Predictions of a model fitted to DFT for known or invented materials (not calculations)

Formula; Symmetry; System; Method; Formation energy of a pair of neighbouring anti-site defects [eV]
rhombohedral thallium silicide (TlSi9); R-3m; Tl/Si site exchange, charge: 0; ML-r2SCAN meta-GGA; 1.78
rhombohedral SnPSe3; R-3; P/Sn site exchange, charge: 0; ML-r2SCAN+rVV10; 1.70
monoclinic plutonium lithium oxide (PuLi2O4); C2/c; Li/Pu site exchange, charge: 0; ML-r2SCAN meta-GGA; 3.13
Y2Ru2O7; Fd-3m; Ru and Y on each other's sites, charge: 0; ML-r2SCAN meta-GGA; 3.15
orthorhombic calcium tin nitride (Ca8SnN2); Immm; Sn/Ca site exchange, charge: 0; ML-r2SCAN meta-GGA; 2.59
rhombohedral STe; R3m; S/Te site exchange, charge: 0; ML-r2SCAN+rVV10; -0.02
orthorhombic Na-Li-Sn compound NaLi6Sn2; Pnnm; Sn/Na site exchange, charge: 0; ML-r2SCAN meta-GGA; 1.52
MgZr2N; R3m; Mg and Zr on each other's sites, charge: 0; ML-r2SCAN meta-GGA; 1.56
orthorhombic Y5Zr5Bi2As3S25; Pnnm; S/Y site exchange, charge: 0; ML-r2SCAN+rVV10; 3.34
cubic Si4Ca2O; Fd-3m; Ca/Si site exchange, charge: 0; ML-r2SCAN meta-GGA; 3.85
Nd2Cu3Al9; I4/mmm; Al and Cu on each other's sites, charge: 0; ML-r2SCAN meta-GGA; 0.46
trigonal barium manganese niobate (Ba3MnNb2O9); P-3m1; Mn/Nb site exchange, charge: 0; ML-r2SCAN+U; 0.74
monoclinic TlCeP2Se6; P2_1/c; Tl/Ce site exchange, charge: 0; ML-r2SCAN+rVV10; 1.42
rhombohedral ordered In0.5Al0.5Sb; R3m; Al/In site exchange, charge: 0; ML-r2SCAN+rVV10; -0.11
orthorhombic copper silicide (CuSi); Pnma; Si/Cu site exchange, charge: 0; ML-r2SCAN meta-GGA; 1.52
monoclinic lithium peroxide (Li2O2); C2/m; O/Li site exchange, charge: 0; ML-r2SCAN meta-GGA; 3.29
ScTi2Ni9; P4/mmm; Ni and Ti on each other's sites, charge: 0; ML-r2SCAN meta-GGA; 1.41
orthorhombic Np4Cu15Si6S9; Cmmm; Cu/Si site exchange, charge: 0; ML-r2SCAN meta-GGA; 1.36
triclinic ordered Ti0.2Hf0.8O2; P-1; Hf/Ti site exchange, charge: 0; ML-r2SCAN meta-GGA; -0.09
pyrochlore bismuth platinate; -; Bi/Pt site exchange, charge: 0; ML-r2SCAN meta-GGA; 2.57
hexagonal lanthanum aluminum silicide (LaAlSi); P-6m2; Al/Si site exchange, charge: 0; ML-r2SCAN meta-GGA; 0.62
ScMgInGa; Pmmm; Ga and Sc on each other's sites, charge: 0; ML-r2SCAN meta-GGA; 1.96
orthorhombic Al2O2Te; Pnnm; O/Te site exchange, charge: 0; ML-r2SCAN meta-GGA; 4.82
Mg2Ga2O3; P21/m; Ga and Mg on each other's sites, charge: 0; ML-r2SCAN meta-GGA; 1.52
HfP2Se6; C2; P and Hf on each other's sites, charge: 0; ML-r2SCAN+rVV10; 1.51
orthorhombic Yb3Si2Ge4; Cmce; Yb/Si site exchange, charge: 0; ML-r2SCAN meta-GGA; 2.45
monoclinic Ba2GeIrO6; C2/m; Ba/Ge site exchange, charge: 0; ML-r2SCAN meta-GGA; 5.61
cubic sodium uranate(V) (NaUO3); Pm-3m; Na/U site exchange, charge: 0; ML-r2SCAN+U; 2.73
rhombohedral Ag-Au compound Ag6Au; R-3m; Ag/Au site exchange, charge: 0; ML-r2SCAN meta-GGA; 0.03
tetragonal ordered ScP0.25As0.75; I4/mmm; P/As site exchange, charge: 0; ML-r2SCAN+rVV10; -0.01
tetragonal neodymium magnesium germanide (Nd2MgGe2); P4/mbm; Mg/Ge site exchange, charge: 0; ML-r2SCAN meta-GGA; 1.95
tetragonal Au-Hf-Pd compound Au4HfPd5; P4/mmm; Hf/Au site exchange, charge: 0; ML-r2SCAN meta-GGA; 0.73